Surrogate-model predictions for materials that may not exist (not simulated directly)

We ran ML-r2SCAN meta-GGA on HgBrF5 [R-3] and found that its hole mass is 2.34 m_e. We ran ML-HSE06 with spin-orbit coupling where it matters, averaged at 300 K, over all directions on Sr2MgGaS4 [Pmn21] and found that its mean hole mass in HSE06 is 1.46 mₑ.